Estimates, from a fitted model

# ML-estimated highest optical phonon frequency [cm⁻¹]; ML-estimated incompressibility [gigapascals]
AlAuF6, 649, 29.0
BaSi2BiAs2, 456, 45.7
K4SnOsBr6Cl6, 332, 13.5
MgAl2F8, 716, 91
TiFeBi0.7Nd0.3PbO6, 719, 106
Zn0.05Co0.95F2, 526, 105
TaAg3S4, 405, 24.2
PdWO2, 695, 213
BaSr2O3, 312, 84
ScP0.4As0.6O4, 1025, 172
Cs2C2, 1692, 14.7
Ca3Al2Ga3Ge3H9, 1293, 46.0
AlS, 478, 31.9
Bi0.63Y0.37VO4, 894, 105
AgCuBr3 [Pbca, orthorhombic], 230, 19.5
Na3Ag19Ge2S15, 368, 48.1
TmTaS4 [I41/amd, tetragonal], 415, 67
K2Te2O3, 617, 28.7
Pr2Ti2S3O12, 1072, 74
Sb2SO6, 1120, 27.1
PrY3S6, 351, 76
Al0.12Ga0.38In0.5As0.15P0.85, 420, 76
La2Zn2O5, 636, 126
Sr(HO)2, 3942, 31.8